Surrogate-model predictions

formula	method	remark	W<sub>sep</sub> [J/m2]
Sr(111)/Li-terminated γ-LiAlO2-structured LiAlO<sub>2</sub>(101)	ML-estimated r2SCAN+rVV10	this method failed a lab check: a work of adhesion's change between two substrates	0.6
Ir(111)/zircon-structured YPO<sub>4</sub>(100)	ML-estimated r2SCAN+rVV10	this method failed a lab check: a work of adhesion's change between two substrates	0.8
I4/mmm Mn2Au(001) on P42/mnm SnO2(110)	ML-estimated r2SCAN+rVV10	this method failed a lab check: work of separation	2.4
bcc Cs(100)/MoSi2-type TaNi<sub>2</sub>(001)	ML-estimated r2SCAN+rVV10	-	1.1
Co(0001)/Al-terminated 312 MAX-structured Ti<sub>3</sub>AlC<sub>2</sub>(0001)	ML-estimated r2SCAN+rVV10	this method has passed no lab check, and failed one on pairs that react	3.8
Hf(0001)/C40-structured TaSi<sub>2</sub>(0001)	ML-estimated r2SCAN+rVV10	this method has passed no lab check, and failed one on pairs that react	4.5
tetragonal Sn(101)/cubic ZrC(100)	ML-estimated r2SCAN+rVV10	-	1.8
monoclinic Ga<sub>2</sub>O<sub>3</sub>(100)/cubic SrZrO<sub>3</sub>(100)	ML-estimated r2SCAN+rVV10	-	1.8
fcc Cu(111)/orthorhombic InS(010)	ML-estimated r2SCAN+rVV10	this method failed a lab check: work of separation	1.7
orthorhombic Pd<sub>3</sub>B(001)/tetragonal TaO<sub>2</sub>(100)	ML-estimated r2SCAN+rVV10	-	1.1
tetragonal SnO(001)/cubic Cu<sub>3</sub>VS<sub>4</sub>(100)	ML-estimated r2SCAN+rVV10	-	0.7
Pnnm Pd2B(101) on P42/mnm IrO2(100)	ML-estimated r2SCAN+rVV10	-	2.3
P63/mmc Co(0001) on I4/mmm TiGa3(001)	ML-estimated r2SCAN+rVV10	-	4.1
cubic RbBr(100)/orthorhombic Gd<sub>3</sub>NbO<sub>7</sub>(010)	ML-estimated r2SCAN+rVV10	-	0.5
bcc Mo(100)/hexagonal Mg(0001)	ML-estimated r2SCAN+rVV10	-	2.7
Heusler Co<sub>2</sub>MnSn(100)/tetragonal MgSiAs<sub>2</sub>(101)	ML-estimated r2SCAN+rVV10	this method failed a lab check: work of separation	2.5
cubic ScB<sub>12</sub>(111)/cubic LaMg<sub>2</sub>(111)	ML-estimated r2SCAN+rVV10	-	4.6
I4/mmm ZrH2(101) on C2/m TaSb2(10-1)	ML-estimated r2SCAN+rVV10	-	1.4
orthorhombic Pd<sub>3</sub>Te<sub>2</sub>(110)/B2 TiRe(111)	ML-estimated r2SCAN+rVV10	-	4
P-3m1 SrMg2As2(0001) on P63mc CdBr2(0001) [4H polytype]	ML-estimated r2SCAN+rVV10	-	0.2
Fm-3m Ir(111) on Fm-3m Yb(100)	ML-estimated r2SCAN+rVV10	-	3.4
AlB2-type YbSi<sub>2</sub>(11-20)/cubic ZrC(100)	ML-estimated r2SCAN+rVV10	-	1.7
P213 CoSi(110) on R-3m RbSmSe2(0001)	ML-estimated r2SCAN+rVV10	this method failed a lab check: work of separation	0.4
cubic HfC(100)/hexagonal ZnO(10-10)	ML-estimated r2SCAN+rVV10	this method failed a lab check: work of separation	1.6
cubic LiCl(100)/orthorhombic InS(100)	ML-estimated r2SCAN+rVV10	-	0.2
orthorhombic Pt<sub>3</sub>Ge<sub>2</sub>(001)/cubic La(111)	ML-estimated r2SCAN+rVV10	-	3.1
P6/mmm NbB2(10-11) on P6222 TaGe2(10-11)	ML-estimated r2SCAN+rVV10	-	2.3
cubic CoAl(111)/hcp Tl(0001)	ML-estimated r2SCAN+rVV10	-	2.2
C15 YRh<sub>2</sub>(100)/cubic HfB<sub>12</sub>(100)	ML-estimated r2SCAN+rVV10	-	4.4
cubic ZrRu(100)/tetragonal NbP(001)	ML-estimated r2SCAN+rVV10	-	5.7
tetragonal LaCuOS(102)/tetragonal BaWO<sub>4</sub>(001)	ML-estimated r2SCAN+rVV10	-	0.8
orthorhombic Al<sub>4</sub>CO<sub>4</sub>(010)/orthorhombic BaSiO<sub>3</sub>(001)	ML-estimated r2SCAN+rVV10	-	1